Surrogate-model predictions

{"compound": "4H-SiC", "space_group": "P63mc", "system": "Ga on Si's site next to vanadium (V, which isn't a vacancy) on Si's site", "method": "ML-HSE06", "binding energy (positive if they attract) (Fermi level at the conduction band's bottom) [eV]": -0.48}